Estimated by a model fitted to DFT

Q: What does estimated HSE06 give for the tungsten–phosphorus complex (WHf–PHf) in monoclinic hafnia?
A: The E_bind (P_{Hf}^+ + W_{Hf}^0 -> (P_{Hf}–W_{Hf})^+, energy cost of separating the pair) is 0.21 eV.

Q: What does ML-predicted HSE06 give for the tellurium–scandium complex (TeN–ScSi) in beta-silicon nitride?
A: The E_bind (Sc_{Si}^0 + Te_{N}^+ -> (Sc_{Si}–Te_{N})^+, energy cost of separating the pair) is 1.73 eV.

Q: What does surrogate HSE06 give for S on As's site next to interstitial Fe in cubic BAs (F-43m)?
A: The E_bind (S_{As}^+ + Fe_{i}^0 + e⁻ -> (S_{As}–Fe_{i})^0, energy cost of separating the pair) is 0.66 eV.

Q: What does ML-HSE06 give for the cobalt–hafnium complex (Co_{i}–Hf_{Al}) in theta-aluminum oxide (No. 12)?
A: The E_bind (Hf_{Al}^+ + Co_{i}^+ -> (Hf_{Al}–Co_{i})^2+, energy cost of separating the pair) is -0.46 eV.

Task: estimate the ML-predicted HSE06 result for the fluorine–vacancy complex (F_{i}–Vac_{O}) in magnesium oxide (MgO).
Answer: E_bind (Fermi level at the conduction band minimum, energy cost of separating the pair) 0.75 eV

Q: What does ML-predicted HSE06 give for interstitial Fe next to interstitial vanadium (V, which isn't a vacancy) in diamond cubic Si (Fd-3m)?
A: The E_bind (Fe_{i}^+ + vanadium_{i}^+ -> (Fe_{i}–vanadium_{i})^2+, energy cost of separating the pair) is 0.24 eV.

Task: estimate the ML-estimated HSE06 result for the scandium–carbon complex (ScGa–CAs) in gallium arsenide (GaAs).
Answer: E_bind (Fermi level in the middle of the gap, energy cost of separating the pair) 0.19 eV

Task: estimate the estimated HSE06 result for the vanadium interstitial next to a substitutional silicon impurity at the zirconium site in monoclinic zirconium dioxide (No. 14).
Answer: E_bind (Fermi level at the conduction band minimum, energy cost of separating the pair) 0.67 eV

Task: estimate the surrogate HSE06 result for the aluminum–sodium complex (Al_{i}–Na_{Al}) in aluminum nitride (AlN).
Answer: E_bind (Na_{Al}^2- + Al_{i}^2+ -> (Na_{Al}–Al_{i})^0, energy cost of separating the pair) 3.17 eV

Task: estimate the ML-HSE06 result for the beryllium–boron complex (BeGa–BGa) in beta-gallium(III) oxide (No. 12).
Answer: E_bind (B_{Ga}^+ + Be_{Ga}^0 -> (B_{Ga}–Be_{Ga})^+, energy cost of separating the pair) 0.38 eV

Q: What does ML-predicted HSE06 give for the sodium–sulfur complex (Na_{i}–S_{O}) in bixbyite indium(III) oxide (No. 206)?
A: The E_bind (neutral defects, energy cost of separating the pair) is 0.06 eV.

Task: estimate the ML-predicted HSE06 result for the fluorine–lanthanum complex (F_{i}–La_{Ga}) in gallium nitride (GaN).
Answer: E_bind (La_{Ga}^0 + F_{i}^0 -> (La_{Ga}–F_{i})^0, energy cost of separating the pair) 0.85 eV

Task: estimate the surrogate HSE06 result for the boron–boron complex (BY–BY) in cubic yttria.
Answer: E_bind (Fermi level in the middle of the gap, energy cost of separating the pair) 0.73 eV

Q: What does ML-predicted HSE06 give for Ge on B's site next to Zn on B's site in h-BN?
A: The E_bind (Ge_{B}^- + Zn_{B}^- -> (Ge_{B}–Zn_{B})^2-, energy cost of separating the pair) is -0.36 eV.

Q: What does estimated HSE06 give for the vacancy–nitrogen complex (VAl–NAs) in aluminum arsenide (AlAs)?
A: The E_bind (N_{As}^0 + Vac_{Al}^2- -> (N_{As}–Vac_{Al})^2-, energy cost of separating the pair) is 0.49 eV.

Task: estimate the ML-HSE06 result for the copper–nitrogen complex (Cu_{i}–N_{O}) in α-quartz silica.
Answer: E_bind (N_{O}^- + Cu_{i}^- -> (N_{O}–Cu_{i})^2-, energy cost of separating the pair) -0.25 eV

Task: estimate the ML-predicted HSE06 result for the tungsten–antimony complex (WCe–SbCe) in cubic cerium dioxide.
Answer: E_bind (Sb_{Ce}^0 + W_{Ce}^+ -> (Sb_{Ce}–W_{Ce})^+, energy cost of separating the pair) 0.51 eV

Task: estimate the ML-estimated HSE06 result for the potassium–indium complex (K_{i}–In_{Zn}) in zinc oxide (ZnO).
Answer: E_bind (In_{Zn}^+ + K_{i}^+ -> (In_{Zn}–K_{i})^2+, energy cost of separating the pair) -0.48 eV

Task: estimate the ML-HSE06 result for the fluorine–indium complex (F_{i}–In_{C}) in 4H-silicon carbide.
Answer: E_bind (Fermi level at the conduction band minimum, energy cost of separating the pair) 0.09 eV

Q: What does ML-predicted HSE06 give for the tin–lithium complex (Sn_{i}–Li_{i}) in rutile tin dioxide?
A: The E_bind (Fermi level at the valence band maximum, energy cost of separating the pair) is -1.1 eV.

Q: What does estimated HSE06 give for the carbon–silver complex (CO–AgLa) in A-type lanthana?
A: The E_bind (neutral defects, energy cost of separating the pair) is 5.49 eV.

Q: What does surrogate HSE06 give for B on Ge's site next to Ba on Ge's site in zinc-blende SiGe (F-43m) (an ordered alloy)?
A: The E_bind (neutral defects, energy cost of separating the pair) is 1.17 eV.

Q: What does ML-HSE06 give for Na on C's site next to interstitial F in C (Fd-3m)?
A: The E_bind (neutral defects, energy cost of separating the pair) is 5.11 eV.

Task: estimate the ML-estimated HSE06 result for the oxygen–lanthanum complex (O_{i}–La_{In}) in indium phosphide (InP).
Answer: E_bind (La_{In}^0 + O_{i}^0 -> (La_{In}–O_{i})^0, energy cost of separating the pair) 0.27 eV